Properties predicted by machine learning (not first-principles results):

Task: estimate the ML-r²SCAN+rVV10 with HSE06 band edges result for F-43m BeS(110) on P42/mnm TiO2(110), fit 4.
Answer: valence offset (film less substrate) 1.57 eV

Task: estimate the ML-r²SCAN+rVV10 with HSE06 band edges result for I4/mmm Cs2HgO2(001) on Fm-3m MgO(100).
Answer: valence offset (film less substrate) 1.15 eV

Q: What does ML-r²SCAN+rVV10 with HSE06 band edges give for Fm3̄m CaSe(100)/F4̄3m BeSe(111)B, fit 4?
A: The valence offset (film less substrate) is -0.16 eV.

Q: What does ML-r²SCAN+rVV10 with HSE06 band edges give for I4̄2d ZnCN₂(110)/P4/nmm LaOF(100), fit 2?
A: The valence offset (film less substrate) is 0.40 eV.

Task: estimate the ML-r²SCAN+rVV10 with HSE06 band edges result for Pnnm RuSb₂(010)/Cc Cu₂SnS₃(010).
Answer: valence offset (film less substrate) -0.15 eV

Task: estimate the ML-r²SCAN+rVV10 with HSE06 band edges result for Fm3̄m NaBr(100)/R3̄m SmSI(0001) (remark: 4f levels left out).
Answer: valence offset (film less substrate) -0.22 eV

Q: What does ML-r²SCAN+rVV10 with HSE06 band edges give for F-43m GaAs(110) on P-3m1 SrMg2Sb2(10-11)?
A: The valence offset (film less substrate) is -0.42 eV.

Q: What does ML-r²SCAN+rVV10 with HSE06 band edges give for P4/ncc Sr3SiO5(110) on Pn-3m SiC2N4(111)?
A: The valence offset (film less substrate) is 1.14 eV.